Calculated results with some random noise added

approximate HSE06 run on wurtzite BeO (space group P63mc), V_O vacancy next to a H_i interstitial (remark: the atom fills the vacancy) finished: transition level above valence band (+3/+1) = 1.95 eV
approximate HSE06 run on silicon, Pt atom occupying a Si site finished: +2/+1 charge-state transition energy above the VBM = 0.06 eV
approximate HSE06 run on monoclinic HfO2, nearest-neighbour pair of one La atom in place of a host Hf atom and W on the Hf sublattice finished: location of ε(-1/-2) above the valence band edge = 4.9 eV
approximate HSE06 run on rhombohedral LaAlO3, empty O lattice site as a nearest neighbour of a single O vacancy finished: ε(+2/+1) above the valence band maximum = 3.24 eV
approximate HSE06 run on 4H-SiC (space group P63mc), Sc_Si-V_Si pair (remark: Sc_Si–v_Si(-2) can rearrange into a lower defect; Sc_Si–v_Si(-3) can rearrange into a lower defect; Sc_Si–v_Si can rearrange into a lower defect) finished: -2/-3 thermodynamic level (from VBM) = 2.19 eV
approximate HSE06 run on wurtzite GaN, As on N's site next to interstitial Li finished: +2/+1 ionization level above the VBM = 0.14 eV
approximate HSE06 run on hafnon (HfSiO4), missing silicon atom beside a F_O substitution (remark: F_O–v_Si(+1) can rearrange into a lower defect; the host may rearrange around F_O–v_Si(+1); the host may rearrange around F_O–v_Si(0); F_O–v_Si can rearrange into a lower defect) finished: ε(+1/0) − E_V = 1.48 eV
approximate HSE06 run on alpha-Al2O3 (space group R-3c), nearest-neighbor pair of a Si_Al substitution and a N atom occupying an O site finished: transition level for +3/+2 relative to the VBM = 0.33 eV
approximate HSE06 run on anatase TiO2 (space group I41/amd), F on O's site next to a vacancy of Ti (remark: the host may rearrange around F_O–v_Ti(+2); the host may rearrange around F_O–v_Ti(+1)) finished: energy of the +2/+1 transition above the valence band top = 0.35 eV
approximate HSE06 run on InGaZnO4 (space group P2/m), oxygen interstitial beside an oxygen atom at an interstitial site, an ordered alloy (remark: O_i–O_i(-4) may not be converged; at or just beyond a band edge in HSE06) finished: -2/-4 charge-state transition energy above the VBM = 2.79 eV
approximate HSE06 run on cubic Y2O3 (space group Ia-3), nearest-neighbour pair of Hf on the Y sublattice and the Al-on-Y substitution finished: thermodynamic charge transition level (+1/0) from the valence band = 4.69 eV
approximate HSE06 run on h-BN (space group P63/mmc), C in place of one B atom finished: location of ε(0/-1) above the valence band edge = 5.26 eV
approximate HSE06 run on w-AlN, O substituting for N next to the C_N substitutional defect finished: transition level above valence band (+2/+1) = 0.54 eV
approximate HSE06 run on HfZrO4 (space group Pc), Sr on Hf's site next to W on Hf's site, an ordered alloy finished: transition level above valence band (-2/-3) = 4.7 eV
approximate HSE06 run on zinc-blende ZnS, zinc vacancy (remark: the host may rearrange around v_Zn(+1)) finished: E(+1/0) − E_VBM = -0.28 eV
approximate HSE06 run on α-quartz GeO2, substitutional N on the O sublattice next to a vacancy on the O site (remark: N_O–v_O(0) has rearranged away from the named sites; N_O–v_O(-1) has rearranged away from the named sites) finished: 0/-1 ionization level above the VBM = 4.28 eV